Estimates, from a fitted model

For each compound: ML-estimated Debye temperature [kelvins]; ML-estimated energy of formation [eV/atom]; ML-estimated volume per atom V₀ [Å³ per atom]
hexagonal BSbTb (#189): 293, -0.78, 19.67
cubic Er0.23Mo0.77 (#229): 321, 0.01, 17.72
ScNi2P2: 460, -1.0, 13.01
Ga3Pb2: 154, 0.02, 24.3
orthorhombic SrSbRh (#62): 245, -0.8, 24.0
SmCu4Rh8: 349, -0.16, 14.38
IrPd: 360, 0.07, 14.26
CaBRu2: 343, -0.26, 15.26